Estimated by a model fitted to DFT

alpha-SnO [P4/nmm], Li_Sn-V_O complex | surrogate HSE06 | binding energy (positive if they attract) (Fermi level at the valence band's top) 0.63 eV
α-GaN, silicon replacing a gallium atom beside silver on the gallium site | ML-predicted HSE06 | binding energy with the Fermi level at mid-gap 1.08 eV
HfZrO4 [Pc], +3 state of As(i), ordered ferroelectric | ML-HSE06 | rate-limiting migration barrier 2.1 eV
rhombohedral perovskite LaAlO3, one Fe atom in place of a host Al atom adjacent to substitutional Zr on the La site | ML-HSE06 | binding energy at E_F = the conduction band's bottom 0.33 eV
polar orthorhombic HfO2, interstitial Fe beside a Mg atom occupying a Hf site | surrogate HSE06 (remark: shallow levels aren't counted) | -2/-4 thermodynamic level below the CBM 0.34 eV
bromellite (BeO), Zn occupying one Be site in the first coordination shell of Ca substituting for Be | ML-estimated HSE06 (remark: shallow levels aren't counted) | 0/-2 level, VBM-referenced 8.21 eV
bixbyite In2O3, nearest-neighbour pair of substitutional Be on the In site and an interstitial F atom | ML-predicted HSE06 (remark: shallow levels aren't counted) | thermodynamic charge transition level (0/-1) from the valence band 1.37 eV
ZnSe [F-43m], interstitial Fe, q = +3, zinc-blende | estimated HSE06 | kinetic barrier to long-range diffusion 0.79 eV
InGaZnO4 [P2/m], complex of P substituting for Ga and a W_In substitution, an ordered alloy | surrogate HSE06 | pair binding energy (P_Ga(0) + W_In(+1) → P_Ga–W_In(+1)) 0.06 eV
β-Si3N4, La occupying one Si site next to substitutional Li on the Si site | ML-predicted HSE06 | pair binding energy for a Fermi level at the valence band's top 2.17 eV
alpha-Al2O3 [R-3c], nearest-neighbour pair of an extra Na atom between lattice sites and Li at a site normally held by Al | ML-predicted HSE06 | binding energy (positive if they attract) (Fermi level at mid-gap) 1.48 eV
monoclinic ZrO2 [P21/c], Zn_Zr substitutional defect next to one P atom in place of a host Zr atom | estimated HSE06 (remark: shallow levels aren't counted) | +3/+2 level relative to the VBM 0.1 eV